Estimates, from a fitted model

# ML-estimated formation enthalpy per atom [eV/atom]; ML-estimated Young's modulus [GPa]; ML-estimated volume per atom [Å³]
Yb2Al: -0.31, 52, 28.8
EuSb10Se9S7: -0.41, 36.9, 26.1
BiO0.34Te0.66I: -0.50, 32.4, 32.7
NiS6O13: -1.2, 35.9, 14.67
K3InSb3F21: -2.7, 21.9, 16.14
Li2PbBr4: -1.4, 23.6, 27.8
OsPb: 0.38, 135, 20.2
Sr2CdS3: -1.9, 70, 25.1
Na3ScAg3H3F12: -2.3, 33.0, 12.66
AlBrO: -2.5, 66, 18.42
RbIO2Cl2: -1.0, 17.3, 24.6
HfAl1.58Zn1.42: -0.45, 185, 16.57
V3Ge2 (P4/mbm): -0.40, 225, 14.14
NiN: 0.13, 239, 8.90
BiH3: 0.28, 18.6, 16.32
YCu3: -0.21, 87, 16.34
SiAu: -0.05, 106, 17.62
K8SiSe6: -1.3, 21.1, 32.2
Pd2SO4: -1.0, 47.5, 14.06
Cu0.7Pd0.3: -0.11, 133, 12.74
Cs3Sc2Br9: -2.1, 20.9, 34.7
Ti3N4: -1.6, 372, 9.56
Cs2Ho6SeS9: -2.3, 71, 27.1
Zn2VSn: -0.06, 124, 16.39
Ca3As3BrO10: -2.3, 92, 14.42
DyMg4Ga8: -0.29, 98, 18.90
Ho2TiSiO7: -3.6, 222, 11.75
Co2B2PbO6 (Pccn): -1.9, 99, 11.37
RhNi2Tl: 0.01, 125, 13.98
Y5W2: 0.06, 81, 26.6
SrH2O2: -2.0, 48.4, 11.96
Sb0.7Fe0.3O2: -1.6, 215, 11.40